Properties predicted by machine learning for possibly hypothetical materials

With ML-r2SCAN, we obtain for the (2-1-16) surface of La2ZnTiO6 in R-3 (from the bulk band edges) an ionization energy of 6.0 eV. With ML-r2SCAN, we obtain for the (01-12) surface of Ba3TeO6 in R-3 (from the bulk band edges) an ionization energy of 4.3 eV. With ML-r2SCAN+U, we obtain for the (11-20) surface of rhombohedral perovskite LaCoO3 (from the bulk band edges) an ionization energy of 6.1 eV. With ML-r2SCAN, we obtain for the (110) surface of Mg3NF3 in Pm-3m (from the bulk band edges) an ionization energy of 3.8 eV. With ML-r2SCAN, we obtain for the (13-1) surface of Pa4O7 in C2 (from the bulk band edges) an ionization energy of 2.8 eV. With ML-HSE06, we obtain for the (010) surface of AgMgGaSe3 in Cm (from the bulk band edges) an ionization energy of 5.7 eV. With ML-r2SCAN+rVV10, we obtain for the (011) surface of CuInSeS in I212121 (from the bulk band edges) an ionization energy of 5.1 eV. Calculations on the (111) surface of Rb2Cd2O3 in C2/m (from the bulk band edges) with ML-r2SCAN yield an ionization energy of 3.2 eV. Calculations on the (100) surface of okayamalite (Ca2SiB2O7) (from the bulk band edges) with ML-r2SCAN yield an ionization energy of 6.3 eV. With ML-HSE06, we obtain for the (100) surface of olivine-type Ca2SiS4 (from the bulk band edges) an ionization energy of 7.2 eV. With ML-r2SCAN+rVV10, we obtain for the (100) surface of LiGaF4 in P21/c (from the bulk band edges) an ionization energy of 10.4 eV. With ML-HSE06, we obtain for the (102) surface of Lu2Se3 in Pmmn (from the bulk band edges) an ionization energy of 6.0 eV. Calculations on the (001) surface of Ca3Sn2O7 in Cmcm (from the bulk band edges) with ML-r2SCAN yield an ionization energy of 6.6 eV. With ML-r2SCAN, we obtain for the (120) surface of HgCd(SCN)4 in I-4 (from the bulk band edges) an ionization energy of 6.9 eV. Calculations on the (0001) surface of PtSe2 in P-3m1 (from the bulk band edges) with ML-r2SCAN+rVV10 yield an ionization energy of 5.2 eV. With ML-HSE06, we obtain for the (01-1) surface of NiBr2F8 in P-1 (from the bulk band edges) an ionization energy of 9.5 eV. With ML-r2SCAN+rVV10, we obtain for the (001) surface of Mn2Te3As2Se3 in P21212 (from the bulk band edges) an ionization energy of 5.1 eV. With ML-r2SCAN, we obtain for the (010) surface of Cu(IO3)2 in P21 (from the bulk band edges) an ionization energy of 6.9 eV. Calculations on the (2-1-12) surface of NaTlPuCl6 in P-31c (from the bulk band edges) with ML-HSE06 yield an ionization energy of 7.4 eV. Calculations on the (100) surface of SnGeS3 in P21/c (from the bulk band edges) with ML-HSE06 yield an ionization energy of 5.7 eV. With ML-r2SCAN+U, we obtain for the (001) surface of C4H20Cl4CoN2O4 in P-1 (from the bulk band edges) an ionization energy of 6.1 eV. With ML-r2SCAN, we obtain for the (121) surface of MgTiN2 in P2/c (from the bulk band edges) an ionization energy of 4.3 eV. Calculations on the (10-11) surface of LaSeF in P63/mmc (from the bulk band edges) with ML-r2SCAN yield an ionization energy of 5.7 eV. Calculations on the (051) surface of Al2Te2Se in Imm2 (from the bulk band edges) with ML-r2SCAN+rVV10 yield an ionization energy of 6.3 eV. With ML-r2SCAN, we obtain for the (120) surface of HgBe3O4 in Pmn21 (from the bulk band edges) an ionization energy of 6.2 eV. With ML-r2SCAN, we obtain for the (010) surface of TaW17MoS35 in Cm (from the bulk band edges) an ionization energy of 5.2 eV. With ML-HSE06, we obtain for the (010) surface of FeN in Pmmn (from the bulk band edges) an ionization energy of 5.6 eV. Calculations on the (011) surface of GaC5NH5I3 in P1 (from the bulk band edges) with ML-r2SCAN yield an ionization energy of 6.1 eV. Calculations on the (11-1) surface of KAgScCl5 in C2/c (from the bulk band edges) with ML-r2SCAN+rVV10 yield an ionization energy of 6.5 eV. Calculations on the (100) surface of Bi(TeO3)Br in P21/c (from the bulk band edges) with ML-r2SCAN+rVV10 yield an ionization energy of 7.1 eV. With ML-r2SCAN, we obtain for the (12-32) surface of Ba2LaRuO6 in R-3 (from the bulk band edges) an ionization energy of 4.2 eV. Calculations on the (100) surface of V6Si3Se10S5 in Pmm2 (from the bulk band edges) with ML-HSE06 yield an ionization energy of 5.9 eV.